Estimates for ideal, clean interfaces

Calculations on the tetragonal NbRu (101)/hexagonal Sr3GaN3 (10-11) interface with estimated r2SCAN+rVV10 (remark: this method failed a lab check: work of separation) yield a work of separation of 1.6 J/m².
Calculations on the monoclinic copper germanium selenide (010)/half-Heusler yttrium platinum antimonide (110) interface with estimated r2SCAN+rVV10 yield a work of separation of 1.5 J/m².
Calculations on a Pt3Sn (111) coating on zinc tungstate (010) with estimated r2SCAN+rVV10 (remark: this method failed a lab check: a work of adhesion's change between two substrates) yield a work of separation of 0.7 J/m².
Calculations on C2/m Hf2Te(001) on P-3m1 La2O3(01-11) with estimated r2SCAN+rVV10 (remark: this method failed a lab check: work of separation) yield a work of separation of 1.3 J/m².
Calculations on a silver (111) coating on TaN-ended ε-TaN-structured tantalum nitride (11−21) with estimated r2SCAN+rVV10 (remark: this method has passed no lab check, and failed one on pairs that react) yield a work of separation of 2 J/m².
Calculations on Fd-3m YIr2(100) on Pnma YScO3(100) with estimated r2SCAN+rVV10 (remark: this method failed a lab check: work of separation) yield a work of separation of 1.8 J/m².
Calculations on the hexagonal close-packed osmium (0001)/cubic cadmium selenide (110) interface with estimated r2SCAN+rVV10 (remark: this method failed a lab check: work of separation) yield a work of separation of 1.9 J/m².
With estimated r2SCAN+rVV10, we obtain for Fm-3m Co(111) on P63/mmc Pm(0001) a work of separation of 3.5 J/m².